Machine-learning estimates, not calculations

compound; space group; case; theory; remark; result
wurtzite ZnO; P63mc; Li atom at an interstitial site beside substitutional Cl on the O sublattice; ML-predicted HSE06; -; complex binding energy, Cl_O(+1) + Li_i(+1) → Cl_O–Li_i(+2) -0.43 eV
α-Al2O3; -; Zn substituting for Al beside substitutional Te on the O sublattice; estimated HSE06; -; binding energy with the Fermi level at mid-gap 0.41 eV
monoclinic ZrO2; -; nearest-neighbor pair of a Cu atom at an interstitial site and Te at an O site; surrogate HSE06; shallow levels aren't counted; thermodynamic +8/+6 level above the valence band 0.37 eV
4H-SiC; -; C on Si's site next to Sn on Si's site; ML-predicted HSE06; -; complex binding energy, C_Si(0) + Sn_Si(0) → C_Si–Sn_Si(0) 0.19 eV
rhombohedral LaAlO3; R-3c; one Re atom in place of a host La atom adjacent to the B-on-La substitution; estimated HSE06; shallow levels aren't counted; -2/-3 level, VBM-referenced 4.74 eV
β-Ga2O3; -; Ti on Ga's site next to interstitial Cr; ML-estimated HSE06; -; complex binding energy, Ti_Ga(0) + Cr_i(0) → Ti_Ga–Cr_i(0) 0.12 eV
HfO2; Pca21; nearest-neighbour configuration of the Fe-on-Hf substitution and F at a site normally held by O; ML-estimated HSE06; -; binding energy (Fermi level at the conduction band's bottom) 0.45 eV
InGaAs2; -; diffusing Se interstitials in the 0 charge state, ordered zinc-blende; estimated r2SCAN; -; migration barrier 0.62 eV
zinc-blende GaP; -; carbon substituting for phosphorus next to indium at a gallium site; ML-predicted HSE06; -; binding energy (attraction positive) for C_P(-1) + In_Ga(0) → C_P–In_Ga(-1) 0.09 eV
wurtzite GaN; P63mc; complex of Be at an interstitial site and an interstitial Be atom at nearest-neighbour separation; ML-predicted HSE06; -; binding energy of the neutral pair -0.05 eV
silicon; -; Ag_Si-Al_Si pair; estimated HSE06; shallow levels aren't counted; position of the 0/-1 level above the VBM 0.62 eV
BeO; P63mc; mobile interstitial N with charge 0, wurtzite; ML-predicted HSE06; -; migration barrier 1.81 eV
hafnon, HfSiO4; -; one S atom in place of a host O atom directly beside La substituting for Hf; surrogate HSE06; shallow levels aren't counted; ε(+3/+1) referenced to the valence band edge 1.26 eV
α-quartz SiO2; -; As_Si-Ca_Si pair; ML-predicted HSE06; shallow levels aren't counted; transition level above valence band (+1/0) 1.57 eV
CdTe; F-43m; interstitial Sb atom in the 0 charge state, zinc-blende; estimated HSE06; -; kinetic barrier to long-range diffusion 0.62 eV
rock-salt TiC; -; Pd on the C site paired with a C vacancy; surrogate r2SCAN; -; long-range migration barrier 4.41 eV
HfZrO4; Pc; Ti_Zr substitutional defect immediately neighbouring W at a site normally held by Hf, an ordered alloy; surrogate HSE06; -; binding energy of the complex formed via Ti_Zr(0) + W_Hf(+1) → Ti_Zr–W_Hf(+1) 0.18 eV
zinc-blende GaAs; F-43m; nearest-neighbour pair of the Mg_Ga substitutional defect and substitutional Ga on the As site; ML-predicted HSE06; -; binding energy (positive if they attract) (Ga_As(0) + Mg_Ga(-1) → Ga_As–Mg_Ga(-1)) 0.36 eV
zinc-blende InP; -; nearest-neighbor pair of a manganese interstitial and an As_In substitution; ML-predicted HSE06; -; binding energy associated with As_In(+1) + Mn_i(+1) → As_In–Mn_i(+2) 0.36 eV
rock-salt MgO; -; F_O-Ni_Mg complex; surrogate HSE06; -; binding energy of the pair in charge state 0 0.9 eV
diamond-cubic Ge; Fd-3m; Al on the Ge site next to a Fe atom at an interstitial site; surrogate HSE06; shallow levels aren't counted; +1/0 level, VBM-referenced 0.04 eV
cubic In2O3; -; Re on In's site next to Y on In's site; estimated HSE06; -; binding energy of the +2 complex 0.1 eV
hexagonal La2O3; -; 1NN complex of a single N atom replacing O with Ni at an interstitial site; ML-estimated HSE06; shallow levels aren't counted; transition level above valence band (0/-1) 3.12 eV
Si2N2O; Cmc21; interstitial Ba diffusion, orthorhombic, charge +2; ML-estimated r2SCAN; -; migration enthalpy 1.23 eV